At the ML-r2SCAN+rVV10 level, P4/mmm CoPt(100) deposited on Pmmn Cu3Sn(001) (remark: this method failed a lab check) shows a work of separation W_sep of 3.4 J m⁻².
At the ML-r²SCAN level, Au2RuGa3 (space group Cm) shows a modulus of elasticity in shear of 37 GPa.
According to ML-r²SCAN, Ca2Co2AlC (space group Immm) has a formation energy from the elements of -0.2 eV atom⁻¹.
According to ML-r²SCAN, Be5SrP4 (space group P-3m1) (remark: without LO-TO splitting) has an ω_max(Γ) of 572 1/cm.
At the ML-r2SCAN+rVV10 level, Pm-3m ScAl3(100) on I-42d SiO2(001) (remark: this method failed a lab check) shows a work of separation W_sep of 1.9 J m⁻².
At the ML-r2SCAN+rVV10 level, WSe6AtCl6 (space group P-1) shows an effective hole mass of 4 m_0.
According to ML-r2SCAN+U, Mn2DyP4O15 (space group Ibam) has an effective hole mass of 6 m_0.
According to ML-r2SCAN with HSE06 band edges, 4H-SiC(000-1) contacted by VPd2 (remark: this method failed a lab check) has an n-type Schottky barrier of 1.2 eV.
At the ML-r²SCAN level, the (100) surface of ZnBePN3 (space group Pna21) shows an ionisation energy of 5.8 eV.
According to ML-r2SCAN with HSE06's shift, Ge38S32Te30 glass (remark: a learned potential made the glass; this method failed a lab check) has an estimated optical band gap (Tauc) of 0.8 eV.
At the ML-r²SCAN level, the Y3Zr/amorphous Al2O3 interface (remark: a learned potential made the glass; this method failed a lab check) shows an eWF of 3.4 eV.
According to ML-HSE06, a native Cl interstitial in InCaCl5 (space group C2/c) (remark: further charges may be stable) has a trap level Et − Ev (0/-1) of 2.0 eV.
At the ML-r2SCAN+U and HSE06 level, perovskite erbium chromite shows an electronic contribution to the dielectric constant of 4.6.
At the ML-r²SCAN level, the largely disordered Zn3Ca/amorphous Al2O3 interface (remark: a learned potential made the glass; this method failed a lab check) shows an eWF of 3.4 eV.
At the ML-HSE06 + spin-orbit coupling level, InxGa1−xAs (x = 0.9375)/In0.8125Al0.0625Ga0.125As0.9375Sb0.0625 on In0.0625Ga0.9375Sb(001) (remark: this method failed a lab check) shows a valence band step from In0.8125Al0.0625Ga0.125As0.9375Sb0.0625 to In0.9375Ga0.0625As of -0.1 eV.
According to ML-r2SCAN, from the Fermi surface, Rh2NiFe12Al15 (space group I4/m) has a ⟨ħω_p⟩ of 2.3 eV.
At the ML-r2SCAN+U level, MoNaF6 (space group P-1) shows a conduction-band effective mass of 21 m_0.
At the ML-r2SCAN+rVV10 with HSE06 band edges level, Pa-3 PdSb2(100) on a Pnnm OsP2(101) substrate (remark: this method failed a lab check) shows an n-type Schottky barrier of 0.8 eV.
According to ML-r2SCAN+rVV10 with HSE06 band edges, Fm-3m CoSi2(111) on a F-43m GaAs(110) substrate (remark: this method failed a lab check) has an n-type Schottky barrier of 0.6 eV.
According to ML-r²SCAN, Ho2Ni2Bi (space group P42/nbc) has a bare plasma frequency ωpl of 4.1 eV.
At the ML-r2SCAN with HSE06 band edges level, a missing Mg atom in Be2MgTe3 (space group Cc) (at the chemical potential limit most favorable to the defect) (remark: further charges may be stable) shows a defect formation energy E^f for a mid-gap Fermi level of 0.5 eV.
At the ML-r2SCAN+rVV10 level, the (101) Al2CaTe4 surface (space group Pnma) shows a specific surface energy of 0.5 J m⁻².
At the ML-r2SCAN+rVV10 level, Au2BiCuS3 (space group P21/c) shows a direction-averaged coefficient of linear thermal expansion (CLTE) at 300 K of 10 ×10⁻⁶ K⁻¹.
At the ML-r2SCAN+rVV10 with HSE06 band edges level, Pm-3m YPt3(111) on P63/mmc BN(0001), fit 2 (remark: this method failed a lab check) shows an n-type Schottky barrier of 2.5 eV.
According to ML-HSE06 + spin-orbit coupling, Si1−xGex (x = 0.53125)/Ge on Si0.75Ge0.25(110) (remark: this method failed a lab check) has a conduction band step from Si0.46875Ge0.53125 to Ge of 0.1 eV.
According to ML-HSE06, an As atom occupying a Te lattice site in Ga2NiAg2Te5 (space group I222) (remark: further charges may be stable) has a trap level Et − Ev (0/-1) of 0.1 eV.
According to ML-r²SCAN, InTlF6 (space group P1) has an effective hole mass of 5 m_0.
At the ML-r2SCAN+rVV10 level, Na(110) on AlN(10−10) (wurtzite structure) (remark: this method failed a lab check) shows a work of separation W_sep of 1.0 J m⁻².
According to ML-r²SCAN, Ge2Nb7N6 (space group P-6m2) has a bare plasma frequency ωpl of 3.4 eV.
According to ML-r²SCAN, Sb3AlP4 (space group P-43m) has a direction-averaged coefficient of linear thermal expansion (CLTE) at 300 K of 6 ×10⁻⁶ K⁻¹.
At the ML-r²SCAN level, diamond(111) contacted by Rh2P shows an energy per unit interface area of 3.7 J m⁻².
At the ML-r2SCAN+rVV10 level, the (001) Ge4OS3 surface (space group P-1) (from the bulk band edges) shows an ionisation energy of 5.1 eV.